Values estimated by a neural network for materials that may not exist:

formula & symmetry & functional & hole effective mass along the c axis [m₀] \\
\hline
zirconium oxide Zr$_6$O$_{11}$ & Pmm2, #25 & ML-r2SCAN meta-GGA & 2.91 \\
Ag$_3$Br$_2$H & I4/mmm, #139 & ML-r2SCAN meta-GGA & 1.36 \\
Rb4IBr2F & Pmn21 & ML-r²SCAN+rVV10 & 9.7 \\
lead strontium oxide Pb$_2$SrO$_5$ & Cmcm, #63 & ML-r2SCAN meta-GGA & 1.70 \\
La6TcO12 & R-3 & ML-r2SCAN meta-GGA & 11.7 \\
cesium potassium lutetium arsenide Cs$_2$KLuAs$_2$ & Ibam, #72 & ML-r²SCAN+rVV10 & 0.50 \\
Ge$_{13}$H$_{10}$O$_4$Se$_2$ & P2$_1$/m, #11 & ML-r²SCAN+rVV10 & 1.60 \\
cesium samarium titanium oxide CsSmTiO$_4$ & P4/nmm, #129 & ML-r2SCAN meta-GGA & 24.3 \\
cesium lead fluoride Cs$_4$PbF$_6$ & R$\bar{3}$c, #167 & ML-r2SCAN meta-GGA & 5.8 \\
magnesium gallium aluminum sulfide MgGaAlS$_4$ & I$\bar{4}$, #82 & ML-r2SCAN meta-GGA & 2.71 \\
calcium nickel fluoride CaNiF$_4$ & I4$_1$/amd, #141 & ML-r2SCAN meta-GGA & 10.3 \\
Cs2LiLuAs2 & Ibam & ML-r²SCAN+rVV10 & 0.55 \\
Rb$_9$Ce$_2$Sc$_6$BiSe$_{18}$ & P$\bar{1}$, #2 & ML-r²SCAN+rVV10 & 45 \\
calcium titanium lead oxide CaTi$_2$PbO$_6$ & P3m1, #156 & ML-r2SCAN meta-GGA & 0.98 \\
silver zinc gallium selenide AgZn$_2$GaSe$_4$ & I$\bar{4}$2m, #121 & ML-r2SCAN meta-GGA & 0.58 \\
LiNaTiSe3 & Cmcm & ML-r²SCAN+rVV10 & 0.39 \\
La2TiO5 & C2/m & ML-r2SCAN meta-GGA & 3.2 \\
AgSbF6 & R-3m & ML-r2SCAN meta-GGA & 10.2 \\
rubidium lithium indium antimonide Rb$_2$LiInSb$_2$ & Ibam, #72 & ML-r²SCAN+rVV10 & 0.68 \\
C$_{16}$H$_{15}$FN$_2$Hf & C2/c, #15 & ML-r²SCAN+rVV10 & 3.7 \\
lutetium rhodium vanadium oxide LuRhV$_2$O$_8$ & I$\bar{4}$m2, #119 & ML-r2SCAN meta-GGA & 4.9 \\
lithium copper plutonium oxide LiCuPuO$_5$ & C2/c, #15 & ML-r2SCAN meta-GGA & 2.36 \\
PrHfSbO6 & P312 & ML-r2SCAN meta-GGA & 3.3 \\
La$_2$TeS$_2$ & Immm, #71 & ML-r²SCAN+rVV10 & 1.18 \\